Approximate values from a learned model (not calculations).

ML-DFT-HSE06 run on KB21H18 (C2, no. 5), native B interstitial (remark: further charges may be stable) finished: (+/0) thermodynamic transition level above the valence band edge = 3.03 eV
ML-DFT-HSE06 run on InGa7O12 (P-1, no. 2), Sn replacing In (remark: further charges may be stable) finished: (+/0) thermodynamic transition level above the valence band edge = 3.94 eV
ML-r2SCAN with HSE06 band edges run on InGaO3 (R-3, no. 148), Si replacing Ga (remark: further charges may be stable) finished: (+/0) thermodynamic transition level above the valence band edge = 3.39 eV
ML-r2SCAN with HSE06 band edges run on CaIn2O4 (Fd-3m, no. 227), Ga replacing In (remark: further charges may be stable) finished: (+/0) thermodynamic transition level above the valence band edge = 0.69 eV